ML estimates for known or invented materials.

AlP/Si0.9375Ge0.0625 on Ge(110) / ML-HSE06 with spin–orbit coupling (remark: this method failed a lab check) / CBO (second layer relative to the first layer): -0.13 eV
GaN/Mg₀.₂₅Cd₀.₁₂₅Zn₀.₆₂₅O heterojunction, (0001) orientation, at the in-plane lattice constant of GaN / ML-HSE06 with spin–orbit coupling (remark: this method failed a lab check) / CBO (second layer relative to the first layer): -0.38 eV